Surrogate-model predictions

formula	functional	remark	W_sep [J m-2]
tetragonal CuAu(110)/cubic Mg2Sn(111) junction	surrogate r2SCAN+rVV10	this method failed a lab check: work of separation	1.66
Fddd TiGe2(111) on I-42d SiO2(110)	surrogate r2SCAN+rVV10	this method failed a lab check: work of separation	1.43
CsCl-type HoHg(100)/β-W(111) junction	surrogate r2SCAN+rVV10	-	3.97
bcc Nb(110)/tetragonal BiOCl(001) junction	surrogate r2SCAN+rVV10	this method failed a lab check: work of separation	0.92
Pnma Ni2Si(101) on Pnma IrGe(101)	surrogate r2SCAN+rVV10	-	4.05
hcp Os(0001)/cubic ScB12(111) junction	surrogate r2SCAN+rVV10	-	5.76
V(110)/TiO2-terminated cubic perovskite-type SrTiO3(001) stack	surrogate r2SCAN+rVV10	this method failed a lab check: a work of adhesion's change between two substrates	2.97
Pm-3m TlBr(100) on I4mm BaSrTi2O6(110) [perovskite (100)]	surrogate r2SCAN+rVV10	-	0.49